Approximate values from a learned model for known or invented materials (not calculations):

Calculations on TlTmS2 in P63/mmc with ML-r2SCAN and r2SCAN+rVV10 yield a static dielectric constant κ of 22.
Calculations on CaHg in Pm-3m with an ML model of the bands' velocities (r2SCAN, with PBEsol's spin-orbit correction) yield a Drude plasma frequency calculated with r2SCAN of 6.4 eV.
With an ML model of the study of adsorption in HSE06+D4 (starting from r2SCAN's structures), we obtain for Ti4IrC2(011) surface in Cmcm an energy of adsorption of hydrogen from D4-corrected HSE06 of -1.3 eV.
Calculations on the H_O–O_H double antisite in C8H7Co2O6P in Cc (charge: 0) with ML-r2SCAN meta-GGA yield a formation energy of a close antisite pair of 1.8 eV.
Calculations on Ba0.5Sr0.5Sn0.25Ge0.75O3/LaAl0.5Sc0.5O3, strained to PbTiO3 (001) with an ML model of a dielectric-dependent hybrid + SOC (remark: this method failed a lab check) yield a conduction band offset (LaAl0.5Sc0.5O3 relative to Ba0.5Sr0.5Sn0.25Ge0.75O3) of 3.9 eV.
Calculations on Sr4Ca2Ta2Nb4O21 in C2221 with ML-PBE0 yield a formation energy of -3.1 eV atom⁻¹.
With ML-r2SCAN+rVV10, we obtain for SrGaInS4 in P21/m a hole effective mass of 0.9 m_0.
With ML-r2SCAN meta-GGA, we obtain for Sr2NbZn4Al3 in P-4m2 a formation energy of -0.2 eV atom⁻¹.
Calculations on Mg6As3P in P42/nmc with ML-r2SCAN meta-GGA yield a static dielectric constant κ of 13.
Calculations on ThGeB2As2 in P4/mmm with ML-r2SCAN meta-GGA yield a formation energy of -0.4 eV atom⁻¹.
Calculations on β-Al1.25In0.5Ga0.25O3/β-Al1.5Ga0.5O3, strained to β-Ga2O3 (010) with an ML model of a dielectric-dependent hybrid + SOC (remark: this method failed a lab check) yield a conduction band offset (β-Al1.5Ga0.5O3 relative to β-Al1.25In0.5Ga0.25O3) of 1.1 eV.
With ML-DD-RSH-CAM, we obtain for a P vacancy in Mg3SnP2Se2 in Pmc21 (remark: further charges may be stable) a (1-/0) defect level above the top of the valence band of 1.9 eV.
With ML-r2SCAN meta-GGA, we obtain for K4Cu2O2S in R3m a predicted bandgap energy of 1.7 eV.
Calculations on CoSc2ClO8 in Cmmm with ML-r2SCAN meta-GGA yield a hole effective mass of 2.4 m_0.
Calculations on (NH4)2Mn(SeO4)F3 in P21/c with ML-HSE06 hybrid DFT yield a predicted bandgap energy of 3.8 eV.
With ML-r2SCAN+rVV10 with HSE06 band edges, we obtain for the TaC(100) (Fm-3m)/GaN(110) (F-43m) contact (remark: this method failed a lab check) an n-type SBH of 0.9 eV.
With ML-r2SCAN meta-GGA, we obtain for LaRh3Ge2 in Imma a rigidity modulus of 79 GPa.
Calculations on MnMgSe2 in R3m with ML-r2SCAN meta-GGA yield a hole effective mass of 1.6 m_0.
With ML-HSE06 hybrid DFT, we obtain for InAl2TiO6 in R-3 a high-frequency dielectric constant ε∞ of 3.7.
Calculations on a largely disordered AlCd gate on Al2O3 with ML-r2SCAN meta-GGA (remark: a learned potential made the glass; this method failed a lab check) yield an effective workfunction Φ_eff of 3.7 eV.
With ML-r2SCAN meta-GGA, we obtain for a neutral Ta vacancy in HfTa28V3C24N8 in Fmmm (Ta-rich) a ΔEf of 1.8 eV.
Calculations on Rb2ZnSiO4 in Pca21 with ML-r2SCAN meta-GGA yield a predicted bandgap energy of 4.1 eV.
With ML-r2SCANh, we obtain for K3Ca4(N3)3F8 in C2/m (remark: without LO-TO splitting) a highest optical phonon frequency at Γ of 2327 1/cm.
Calculations on Ra4Th2Bi3Sb4 in Pmma with ML-HSE06 hybrid DFT yield a predicted bandgap energy of 0.0 eV.
Calculations on Mn3TiN in Cmcm with ML-r2SCAN meta-GGA yield a predicted bandgap energy of 0.0 eV.
With ML-HSE06 + SOC, we obtain for Hg0.5Cd0.5S0.625Se0.3125Te0.0625/GaP, strained to InP (110) (remark: this method failed a lab check) a conduction band offset (GaP relative to Hg0.5Cd0.5S0.625Se0.3125Te0.0625) of 0.7 eV.
Calculations on Mn4RuIn5 in P4/mmm with ML-r2SCAN meta-GGA yield a plasma energy ħω_p of 3.2 eV.
With ML-r2SCAN with hybrid band edges, we obtain for amorphous Ta0.8Al0.2O2.3 on monolayer MoS2 (remark: a learned potential made the glass; this method failed a lab check) a conduction-edge offset (barrier for electrons) of 1.2 eV.
Calculations on ScYS3 in Pnma with ML-r2SCANh yield a formation energy of -2.3 eV atom⁻¹.
With ML-HSE06 hybrid DFT, we obtain for Ag2CdSiSSe3 in Cm a formation energy of -0.5 eV atom⁻¹.
With ML-r2SCAN meta-GGA, we obtain for Hf4TaC4 in I4/m a rigidity modulus of 153 GPa.
Calculations on Fe3CrV4O16 in C2 with ML-r2SCAN+U yield a rigidity modulus of 56 GPa.